CaCuSnS2 (Pm), (001) surface; ML-DFT (r2SCAN); vacuum work function: 4.5 eV